Neural-network predictions for possibly hypothetical materials:

[ML-r2SCAN and r2SCAN+rVV10] Sn₂Na₆S₇ (P6₃, #173): total (electronic + ionic) dielectric constant = 8.4